At the ML model of a dielectric-dependent hybrid + spin-orbit coupling level, β-Al0.25In0.25Ga1.5O3/β-AlGaO3 on β-In0.25Al1.75O3(010) (remark: this method failed a lab check) shows a valence-band offset (β-Al₀.₂₅In₀.₂₅Ga₁.₅O₃ minus β-AlGaO₃) of 0.07 eV.
At the ML-HSE06 + spin-orbit coupling level, the In₀.₆₈₇₅Ga₀.₃₁₂₅As–Al₀.₂₅Ga₀.₇₅As₀.₂₅Sb₀.₇₅ heterointerface, coherently strained to (001)-oriented InP (remark: this method failed a lab check) shows a conduction-band offset (Al₀.₂₅Ga₀.₇₅As₀.₂₅Sb₀.₇₅ minus In₀.₆₈₇₅Ga₀.₃₁₂₅As) of 0.97 eV.
At the ML-r2SCAN with HSE06 band edges level, β-Ga₂O₃(010) covered by ScNiGa₂ (remark: this method failed a lab check) shows a Φ_Bn of 0.10 eV.
At the ML-r2SCAN level, non-crystalline Si₁₆Hf₈.₃P₇.₇O₆₇.₉ (remark: a learned potential made the glass) shows a zero-frequency dielectric constant of 5.94.
According to ML-r2SCAN, a (102)-oriented surface of As₆HgSi₃Zn₂ (I2₁2₁2₁, No. 24) has a surface energy σ of 0.68 J/m².
At the ML-r2SCAN with HSE06 band edges level, N-terminated diamond(001) covered by ZrRuSi (remark: this method failed a lab check) shows a Φ_Bn of 3.52 eV.
At the ML-r2SCAN+rVV10 level, amorphous Ta65Bi31Ge4 oxide (remark: a learned potential made the glass) shows a mass density of 7.92 g/cm3.
At the ML-r2SCAN+rVV10 level, glassy Y0.52Si0.38Mg0.1O1.64 (remark: a learned potential made the glass) shows a Young's modulus E of 101 GPa.
According to ML-HSE06 + spin-orbit coupling, the In₀.₃₇₅Al₀.₆₂₅Sb–GaSb heterointerface, coherently strained to (001)-oriented In₀.₂₅Al₀.₇₅Sb (remark: this method failed a lab check) has a conduction-band offset (GaSb minus In₀.₃₇₅Al₀.₆₂₅Sb) of -0.67 eV.
According to ML-HSE06, CuNi₃O₂TiV₃Y₄ (P4/mmm, No. 123) has a predicted band gap of 0.00 eV.
At the ML-HSE06 + spin-orbit coupling level, the ZnSe₀.₃₁₂₅Te₀.₆₈₇₅–In₀.₁₈₇₅Ga₀.₈₁₂₅As₀.₅Sb₀.₅ heterointerface, coherently strained to (001)-oriented In₀.₇₅Al₀.₂₅As (remark: this method failed a lab check) shows a conduction-band offset (In₀.₁₈₇₅Ga₀.₈₁₂₅As₀.₅Sb₀.₅ minus ZnSe₀.₃₁₂₅Te₀.₆₈₇₅) of -0.67 eV.
At the ML-r2SCAN with HSE06 band edges level, GaAs(110) covered by Re₃B (remark: this method failed a lab check) shows a Φ_Bn of 0.41 eV.
According to ML-r2SCAN, AlBa₄Fe (C2/c, No. 15) has an enthalpy of formation of 0.10 eV/atom.
According to ML-r2SCAN with HSE06 band edges, nitrogen on the selenium site in HgSc₂Se₄ (Fd3̄m, No. 227) (remark: further charges may be stable) has an acceptor ionization energy (0/-1) of 0.06 eV.
According to an ML model of a dielectric-dependent hybrid + spin-orbit coupling, β-Al0.5In0.5GaO3/β-Al1.5In0.25Ga0.25O3 on β-Al0.75In0.25GaO3(001) (remark: this method failed a lab check) has a conduction-band offset (β-Al₁.₅In₀.₂₅Ga₀.₂₅O₃ minus β-Al₀.₅In₀.₅GaO₃) of 0.91 eV.
At the ML-r2SCAN level, Al₂Ru₂Y (I4/mmm, No. 139) shows an electron-phonon resistivity at 300 K of 23.8 μΩ-cm.
At the ML-r2SCAN+U level, ordered Al₀.₂₅Ga₀.₇₅O₂ (Pmmn, No. 59) shows a G of 70 GPa.
At the ML-HSE06 + spin-orbit coupling level, In0.25Al0.0625Ga0.6875Sb/In0.6875Al0.3125P on GaAs0.3125Sb0.6875(110) (remark: this method failed a lab check) shows a valence-band offset (In₀.₂₅Al₀.₀₆₂₅Ga₀.₆₈₇₅Sb minus In₀.₆₈₇₅Al₀.₃₁₂₅P) of 1.32 eV.
At the ML-r2SCAN level, Rh and Pd on each other's sites in RhPdB (P21/m) (charge: 0) shows a formation energy of a pair of neighbouring anti-site defects of 0.63 eV.
At the ML-HSE06 + spin-orbit coupling level, the In₀.₅Ga₀.₅P–In₀.₈₁₂₅Al₀.₀₆₂₅Ga₀.₁₂₅As₀.₂₅P₀.₇₅ heterointerface, coherently strained to (110)-oriented GaP (remark: this method failed a lab check) shows a valence-band offset (In₀.₅Ga₀.₅P minus In₀.₈₁₂₅Al₀.₀₆₂₅Ga₀.₁₂₅As₀.₂₅P₀.₇₅) of -0.32 eV.
At the ML-r2SCAN+rVV10 level, non-crystalline Ti₂₁.₆Pb₁₀.₆Bi₅.₇O₆₂.₂ (remark: a learned potential made the glass) shows a mass density of 6.24 g/cm3.
According to ML-r2SCAN+rVV10, monolayer phosphorene on PdTe2 has an unrelaxed work of separation W_sep of 0.33 J/m².
At the ML-r2SCAN+rVV10 level, Pt(111) deposited on CrB-structured TaB(101) (remark: this method failed a lab check) shows a W_sep of 4.78 J/m².
At the ML-r2SCAN level, the (001) surface of Tb3ThN4 (Cmmm) shows a surface energy σ of 1.17 J/m².